Estimated by a model fitted to DFT

Calculations on Zn on Ga's site next to interstitial Be in β-Ga2O3 with surrogate HSE06 yield a neutral binding energy of 4.28 eV.
With ML-estimated HSE06, we obtain for the nearest-neighbour pair of the Al_Zn substitutional defect and the W-on-Zn substitution in cubic ZnSe a binding energy (attraction positive) for Al_Zn(+1) + W_Zn(-1) → Al_Zn–W_Zn(0) of 0.45 eV.
Calculations on Al on Zn's site next to Lu on Zn's site in InGaZnO4 (P2/m) (an ordered alloy) with surrogate HSE06 yield a complex binding energy, Al_Zn(+1) + Lu_Zn(+1) → Al_Zn–Lu_Zn(+2) of -0.25 eV.
Calculations on Ge on the Al site next to Nb on the Al site in rhombohedral LaAlO3 with ML-predicted HSE06 yield a binding energy for Ge_Al(0) + Nb_Al(0) + e⁻ → Ge_Al–Nb_Al(-1) of 0.27 eV.
Calculations on F substituting for O paired with K replacing a Zr atom in HfZrO4 (Pc) (an ordered alloy) with estimated HSE06 yield a binding energy associated with F_O(+1) + K_Zr(-1) → F_O–K_Zr(0) of 0.88 eV.
Calculations on Cl substituting for O paired with a K atom occupying an Al site in corundum (Al2O3) with surrogate HSE06 yield a charge-conserving binding energy for Cl_O(+1) + K_Al(+1) → Cl_O–K_Al(+2) of 0.95 eV.
With ML-estimated HSE06, we obtain for the Br_O-Sr_Hf complex in monoclinic HfO2 (P21/c) a binding energy at E_F = the host's own trapped hole's level of 0.56 eV.
Calculations on Be on Si's site next to a vacancy of O in α-quartz SiO2 with ML-predicted HSE06 yield a binding energy of the pair in charge state +2 of 2.54 eV.
With ML-HSE06, we obtain for Se substituting for O and the As-on-Ge substitution side by side in rutile GeO2 a binding energy for all-neutral constituents of 0.21 eV.
Calculations on the nearest-neighbour configuration of Cl at an interstitial site and In on the Si sublattice in silicon with ML-HSE06 yield a binding energy evaluated at mid-gap of 0.73 eV.
Calculations on a nearest-neighbor pair of a W_In substitution and Ti in place of one In atom in c-In2O3 with estimated HSE06 yield a binding energy when E_F lies at the host's own trapped hole's level of -0.75 eV.
With ML-predicted HSE06, we obtain for Al on Ge's site next to interstitial Li in SiGe, ordered as zinc blende (the real alloy is random) a binding energy of the 0 complex of 0.45 eV.
With ML-HSE06, we obtain for Ca occupying one Ga site adjacent to a single Cu interstitial in zinc-blende GaAs a binding energy (positive if they attract) (Ca_Ga(-1) + Cu_i(+1) → Ca_Ga–Cu_i(0)) of 0.53 eV.
With ML-HSE06, we obtain for the 1NN complex of the Ba_Zr substitutional defect with W on the Zr sublattice in monoclinic ZrO2 (P21/c) a binding energy of the +3 complex of -0.17 eV.
Calculations on the first-neighbour pair formed by the F_C substitutional defect and substitutional B on the C site in diamond with ML-estimated HSE06 yield a binding energy (positive if they attract) (between neutral defects) of 5.65 eV.
Calculations on Cu at an interstitial site adjacent to B on the N sublattice in h-BN with ML-estimated HSE06 yield a neutral complex dissociation energy of 3.92 eV.
With ML-predicted HSE06, we obtain for nitrogen in place of one carbon atom paired with palladium at a silicon site in 4H-SiC a binding energy of the 0 complex of 1.16 eV.
Calculations on interstitial Co with substitutional Si on the La site as its nearest neighbour in hexagonal La2O3 (P-3m1) with ML-HSE06 yield a fixed-charge binding energy (q = +2) of 0.61 eV.
With surrogate HSE06, we obtain for the Hf_Zn-Li_Zn complex in wurtzite ZnO (P63mc) a binding energy with the Fermi level at the conduction band's bottom of 1.11 eV.
With ML-predicted HSE06, we obtain for Ge substituting for Al next to I replacing a N atom in wurtzite AlN (P63mc) a complex binding energy, Ge_Al(-1) + I_N(+1) → Ge_Al–I_N(0) of 1.86 eV.
With ML-estimated HSE06, we obtain for a boron atom occupying a gallium site beside a B_Ga substitution in wurtzite GaN a binding energy of the pair in charge state +1 of 0.51 eV.
With ML-HSE06, we obtain for Ca on Sc's site next to interstitial H in bixbyite Sc2O3 a binding energy for Ca_Sc(-1) + H_i(-1) → Ca_Sc–H_i(-2) of -0.19 eV.
With estimated HSE06, we obtain for C substituting for Zn immediately neighbouring Zr on the Zn sublattice in sphalerite (ZnS) a pair binding energy (C_Zn(-1) + Zr_Zn(0) → C_Zn–Zr_Zn(-1)) of 1.27 eV.
Calculations on an Ag atom occupying an Al site paired with Mg replacing an Al atom in cubic AlAs with ML-estimated HSE06 yield a complex binding energy, Ag_Al(0) + Mg_Al(-1) → Ag_Al–Mg_Al(-1) of 0.12 eV.